Surrogate-model predictions

| Crystal | Functional | Remark | Ideal work of separation (W_sep) [J m-2] |
|---|---|---|---|
| TiRu (100) on top of PtS (110) | ML-estimated r2SCAN+rVV10 | this method failed a lab check: work of separation | 4.3 |
| NbSe2 (0001) on top of TaN (11-20) [P-6m2] | ML-estimated r2SCAN+rVV10 | - | 1.97 |
| Fd-3m PrPt2(110) on Fm-3m Li2Te(110) | ML-estimated r2SCAN+rVV10 | this method failed a lab check: work of separation | 1.13 |
| Cmcm YSi(001) on I4/mmm Rb2HgO2(001) | ML-estimated r2SCAN+rVV10 | this method failed a lab check: work of separation | 1.13 |
| Hf3Ge (100) on top of TiGa3 (001) | ML-estimated r2SCAN+rVV10 | - | 3.27 |
| P63/mmc Os(0001) on Pm-3m TmIn3(110) | ML-estimated r2SCAN+rVV10 | - | 3.07 |
| CuAl (001) on top of ScSb (100) | ML-estimated r2SCAN+rVV10 | - | 1.98 |
| TiO (201) on top of Sm2O2Te (103) | ML-estimated r2SCAN+rVV10 | this method failed a lab check: work of separation | 2.11 |